Crystal	Space group	System	Functional	Result
SrCoSeS	P6₃mc	-	ML-r2SCAN	r2SCAN gap without the coupling 0.97 eV
Ba2Ti3Sb4Pt4Au	R-3	-	ML-r²SCAN+rVV10	reflectance (450 nm) 46.2 %
H	Cmce	-	ML-HSE06	predicted band gap with spin-orbit coupling 8.16 eV
BaB₅O₇N	P2₁	-	ML-r2SCAN	mean phonon frequency 663 cm-1
ZnInGaOS₃	P1	-	ML-r2SCAN	largest thickness coupling k2 2.42 %
MoCoRh	Imm2	-	ML-r2SCAN	bulk over shear modulus 2.29
Al₃CrO₆	R-3	-	ML-r2SCAN	magnetisation 0.002 T
BaSr5Te6	C2/m	-	ML-r²SCAN+rVV10	vibrational free energy (50 K) 16.2 meV/atom
LiRbCo₂F₆	C2/c	-	ML-r²SCAN + spin-orbit coupling	r2SCAN gap with the coupling 2.46 eV
Si₂AsTe₆	C2/c	-	ML-r²SCAN+rVV10	elastic constant (C66) 12.3 GPa
P₂S₃	R3c	-	ML-r²SCAN+D4	density 2.11 g/cm³
LaScZn₃GaN₅	P1	at 300 K	ML-r2SCAN	median lifetime (heat carriers) 12.8 ps